triclinic GaNbZr2Se6S2 (P-1) | ML-DFT (r2SCAN) | electronic permittivity: 9.9
monoclinic PtPd6Mn2 (C2/m) | ML-DFT (r2SCAN) | bulk modulus: 171 GPa
triclinic NaCs2SiBr6 (P-1) | ML-r2SCAN+U+rVV10 | hole mass: 3.08 m_e
cubic K3BrF2 (Fm-3m) | ML-DFT (r2SCAN) | hole mass: 4.6 m_e
molybdenum-silicon glass (12 at.% Mo and 88 at.% Si, ρ = 2.746 g/cm³) | ML-r2SCAN+rVV10 (remark: a learned potential made the glass) | formation energy: 0.22 eV/atom
tetragonal Tl2Ge3As2S6 (P4_322) | ML-hybrid DFT (HSE06) | electronic permittivity: 6.73
orthorhombic Ni5ThSi3 (Pnma) | ML-DFT (PBEsol) | resistivity at 300 K: 61 μΩ cm
monoclinic TiYLaAs2O10 (P2_1) | ML-r2SCAN+rVV10 | hole mass: 5.4 m_e
LiCd4Ag2P5O18 (Cm), at 300 K | ML-DFT (r2SCAN) | isotopically pure lattice thermal conductivity: 1.07 W/(m K)
hexagonal Au3Pd2Sc3 (P-62m) | ML-DFT (r2SCAN) | shear modulus: 42.4 GPa
monoclinic GaAlSeI3Cl7 (P2_1/c) | ML-r2SCAN+D4 | bulk modulus: 9.2 GPa
AlP(111)A on a hexagonal Si3N4(0001) substrate | ML-r2SCAN+rVV10 with HSE06 band edges | valence offset (film less substrate): 0.22 eV
orthorhombic MoLa15O16Se4C8 (Pmm2), (110) facet | ML-DFT (r2SCAN) | surface energy: 0.83 J/m2
W5Si3 in contact with diamond(110) | ML-DFT (r2SCAN) | interface energy: 3.92 J/m²
Be3Tc/a-ZrO2 stack, interfacial oxygen 7 nm⁻² | ML-DFT (r2SCAN) (remark: a learned potential made the glass; this method failed a lab check) | effective work function: 3.83 eV
amorphous Ga57Zn33Mg10 oxide | ML-r2SCAN+rVV10 (remark: a learned potential made the glass) | density: 5.08 g/cm³
rhombohedral La4Ca3Si4S5 (R-3m), (0001) facet | ML-DFT (r2SCAN) | work function: 2.59 eV
Ir5O (C2/c), (21-1) surface | ML-DFT (r2SCAN) | work function: 5.55 eV
germanium-silicon-antimony-tellurium-selenium glass (21 at.% Ge, 9 at.% Si, 17 at.% Sb, 43 at.% Te and 10 at.% Se) | ML-r2SCAN+D3 (remark: a learned potential made the glass) | formation energy: 0.00 eV/atom
monoclinic V3Sr2O8 (C2/m) | ML-r2SCAN+U and HSE06 | static dielectric constant: 23.4
monoclinic HfGa2O5 (P2/m) | ML-hybrid DFT (HSE06) | electronic permittivity: 3.55
Ta(110)/rock salt-structured NaCl(110) | ML-r2SCAN+rVV10 with HSE06 band edges | electron barrier: 1.73 eV
In0.3125Ga0.6875Sb/In0.3125Al0.25Ga0.4375As0.125Sb0.875 interface grown on Al0.3125Ga0.6875Sb(001) | ML-HSE06+SOC (remark: this method failed a lab check) | hole barrier from the first layer into the second: 0.20 eV
Au(001)/rutile-structured MgF2(101) | ML-r2SCAN+rVV10 with HSE06 band edges | electron barrier: 3.82 eV
Mg(10-10)/ML PbI2 junction | ML-r2SCAN+rVV10 | unrelaxed work of separation: 0.21 J/m²
rhombohedral HfY3Na3Se8 (R-3m) | ML-DFT (r2SCAN) | electronic permittivity by r2SCAN: 5.69
trigonal PrNaGeTeS2 (P3m1), 300 K | ML-r2SCAN+rVV10 | isotopically pure lattice thermal conductivity: 1.41 W/(m K)
triclinic Sc2Ca3Sr3As2O12 (P-1), 300 K | ML-r2SCAN+U | isotopically pure lattice thermal conductivity: 2.28 W/(m K)
monoclinic VCr3Na3O8 (C2), (100) facet | ML-r2SCAN+U | surface energy: 1.11 J/m2
amorphous P87Si8Fe5 oxide | ML-r2SCAN with HSE06's shift (remark: a learned potential made the glass; this method failed a lab check) | estimated Tauc gap: 5.87 eV
NbSe2/ML MoSSe (Se side down) junction | ML-r2SCAN+rVV10 with HSE06 band edges (remark: this method failed a lab check) | electron barrier: 1.73 eV
rhombohedral CaSb2Se2S2 (R-3m) | ML-r2SCAN+rVV10, quasi-harmonic to first order | mean linear thermal expansion at 300 K by r2SCAN: 15.8 10⁻⁶/K